Estimated by a model fitted to DFT

* wurtzite gallium nitride, migration of the Ni$_{Ga}$–V$_{Ga}$ pair, charge state -3: ML-estimated DFT-r2SCAN migration barrier 2 eV
* rutile germanium dioxide, migration of the C$_{O}$–V$_{O}$ pair, charge state 0: ML-estimated DFT-HSE06 migration barrier 2.88 eV
* hexagonal lanthanum oxide, Se interstitial migration, charge state -2: ML-estimated DFT-HSE06 migration barrier 1.09 eV
* orthorhombic yttrium fluoride, Cu interstitial migration, charge state +2: ML-estimated DFT-r2SCAN migration barrier 1.57 eV
* wurtzite zinc oxide, migration of the In$_{Zn}$–V$_{Zn}$ pair, charge state -1: ML-estimated DFT-r2SCAN migration barrier 1.19 eV
* zinc-blende indium phosphide, H interstitial migration, charge state -1: ML-predicted DFT-r2SCAN migration barrier 1.1 eV
* anatase titanium dioxide, Sn interstitial migration, charge state +2: estimated DFT-r2SCAN migration barrier 1.32 eV
* monoclinic zirconia, Ge interstitial migration, charge state -2: surrogate DFT-HSE06 migration barrier 1.84 eV